# Output of a DFT surrogate for materials that may not exist (not simulated directly)

ML-r2SCAN+U and HSE06 predicts that AlCrO$_6$Sc$_2$ (space group R3) has a largest shear thickness coupling k2 of 3.3 %.
ML-r2SCAN+U and HSE06 gives BaF$_6$FeSn (space group C2) a largest shear thickness coupling k2 of 13.7 %.
ML-r2SCAN predicts that Ca$_3$Mn$_2$O$_9$Zr (space group Cm) has a largest shear thickness coupling k2 of 0.9 %.
ML-r2SCAN+U and HSE06 gives Cu1 Mg1 O12 V4 (space group #5) a largest shear thickness coupling k2 of 0.8 %.
ML-r2SCAN+U and HSE06 predicts that BiO$_5$P (space group P2$_1$2$_1$2$_1$) has a largest shear thickness coupling k2 of 0.6 %.
ML-r2SCAN+rVV10 and r2SCAN predicts that Ag2HgGeO2S2 (space group C2) has a largest shear thickness coupling k2 of 10.9 %.
ML-r2SCAN predicts that KNiO$_4$V (space group I$\bar{4}$) has a largest shear thickness coupling k2 of 5.4 %.
ML-r2SCAN gives Bi$_3$O$_7$Ta (space group C222$_1$) a largest shear thickness coupling k2 of 0.4 %.
ML-r2SCAN+U and HSE06 gives Ca$_3$NiO$_8$ (space group C2) a largest shear thickness coupling k2 of 2.2 %.
ML-r2SCAN+rVV10 and PBEsol+U gives AlLaMgTe$_4$ (space group I$\bar{4}$) a largest shear thickness coupling k2 of 4.1 %.
ML-r2SCAN+rVV10 and r2SCAN predicts that Al$_2$MgSe$_4$ (space group I$\bar{4}$) has a largest shear thickness coupling k2 of 2.0 %.
ML-r2SCAN predicts that BeCd3Cu8Sn4O16 (space group Amm2) has a largest shear thickness coupling k2 of 1.1 %.
ML-r2SCAN+U and HSE06 predicts that Co2AlCrO6 (space group R3) has a largest shear thickness coupling k2 of 1.1 %.
ML-r2SCAN predicts that Ag$_4$Cu$_3$ScSe$_5$ (space group I4$_1$md) has a largest shear thickness coupling k2 of 0.9 %.
ML-r2SCAN and HSE06 predicts that Ho$_3$O$_7$Os (space group Amm2) has a largest shear thickness coupling k2 of 9.6 %.
ML-r2SCAN+rVV10 and r2SCAN gives Cd$_4$Mg$_{28}$S$_3$Se$_8$Te$_{21}$ (space group P$\bar{4}$) a largest shear thickness coupling k2 of 2.2 %.
ML-r2SCAN gives Cu$_3$Hf$_2$O$_7$ (space group Cmc2$_1$) a largest shear thickness coupling k2 of 1.0 %.
ML-r2SCAN gives MgBeSi2As4 (space group I-4) a largest shear thickness coupling k2 of 0.0 %.
ML-r2SCAN+U and HSE06 gives Bi$_2$Cr$_3$O$_{15}$Sb (space group R3) a largest shear thickness coupling k2 of 2.3 %.
ML-r2SCAN+rVV10 and r2SCAN predicts that Sr2TeSe5 (space group Cm) has a largest shear thickness coupling k2 of 1.3 %.
ML-r2SCAN predicts that MgZn2MnO4 (space group I-42m) has a largest shear thickness coupling k2 of 11.5 %.
ML-r2SCAN predicts that Ga$_2$SSi (space group I$\bar{4}$2d) has a largest shear thickness coupling k2 of 2.5 %.
ML-r2SCAN predicts that GaO$_6$SnTa (space group P1) has a largest shear thickness coupling k2 of 2.0 %.
ML-r2SCAN+U and HSE06 gives ZnNiV4O12 (space group C2) a largest shear thickness coupling k2 of 0.7 %.